Crystal; Space group; Case; Functional; Remark; Result
film of Ca₂AsI(10-14) on Si(100), lattice match 2; -; -; ML-r²SCAN+rVV10 with HSE06 band edges; -; valence offset (film less substrate) -0.5 eV
PbS2; I4/mcm; -; ML-r²SCAN+rVV10; -; predicted band gap 0.1 eV
Ca2ScTaO6; I4/m; neutral O vacancy, O-rich; ML-r2SCAN; -; defect formation energy 7.1 eV
Sc2Si2O7; C2/c; Sm on Sc's site, in the growth that favours it most; ML-r²SCAN with HSE06 band edges; further charges may be stable; formation energy with Fermi level in mid gap 0.6 eV
melt-quenched amorphous tungsten-silicon (63 at.% W and 37 at.% Si); -; -; ML-r2SCAN; a learned potential made the glass; density 14.1 g/cm³
HoAgBi₂(001); No. 129; -; ML-RPBE; -; adsorption energy of C by RPBE 3.7 eV
CoSi on ZnO(000-1); -; -; ML-r2SCAN; -; interface energy 0.4 J/m²
Cu₂CTe₃; No. 164; -; ML-r²SCAN+rVV10; -; predicted band gap 0.0 eV